# Neural-network predictions for known or invented materials (not first-principles results)

Ho2BeSiAg2S7 [I-42m] was studied in ML-r2SCANh, where its static dielectric constant equals 13.9. Within ML-r2SCAN with HSE06 band edges, the interface between Pt3Sn and Ga2AsSb(001) (remark: this method failed a lab check) is found to have an n-type barrier height of 0.20 eV. Within ML-r2SCAN+rVV10, a-Y22.2Al20.5O44.2N13.2 (remark: a learned potential made the glass) is found to have a ρ of 4.28 g/cc. The (021) surface plane of Rb6P2TeSe3S4 [P21/m] was studied in ML-r2SCAN meta-GGA, where its surface energy equals 0.19 J m-2. InSnTaO6 [R-3] was studied in ML-r2SCAN meta-GGA, where its optical dielectric constant equals 4.43. Within ML-r2SCAN meta-GGA, Sr3Al2TiO8 [P-3m1] is found to have a bulk modulus of 131 GPa. Pm-3m KMgF3(100) on Cmc21 Bi2SiO5(100) was studied in ML-r2SCAN+rVV10 with HSE06 band edges, where its VBO (KMgF3 − Bi2SiO5) equals -2.22 eV. Tl-doped Cu at 650 K was studied in ML-r2SCAN meta-GGA, where its ΔG_seg at grain boundaries equals -0.74 eV. Within ML-r2SCAN+rVV10, from the Fermi surface, CuMg3SbF5 [Amm2] is found to have a mean intraband plasma frequency of 4.14 eV. the interface between Zr3Au and SiGe(110) was studied in ML-r2SCAN with HSE06 band edges (remark: this method failed a lab check), where its n-type barrier height equals 0.54 eV. Within ML-r2SCAN with HSE06 band edges, Cu vacancy in Cu3PaTe4 [P-43m] (remark: further charges may be stable) is found to have a (0/-) acceptor level above the valence band of 0.04 eV. a-(Ge0.6Zr0.2Si0.2)O2 was studied in ML-r2SCAN+rVV10 (remark: a learned potential made the glass), where its ρ equals 3.71 g/cc.